{"compound": "monolayer HfS2 on Co(0001)", "method": "ML-r2SCAN+rVV10", "energy per unit area to separate the interface into unrelaxed slabs [J/m2]": 1.2}
{"compound": "CoSi₂ (111)/1L-PtSe₂ contact", "method": "ML-r2SCAN+rVV10", "energy per unit area to separate the interface into unrelaxed slabs [J/m2]": 0.7}
{"compound": "PdTe₂/1L-BiOBr contact", "method": "ML-r2SCAN+rVV10", "energy per unit area to separate the interface into unrelaxed slabs [J/m2]": 0.2}
{"compound": "monolayer GeSe on Ru(11-20)", "method": "ML-r2SCAN+rVV10", "energy per unit area to separate the interface into unrelaxed slabs [J/m2]": 5.0}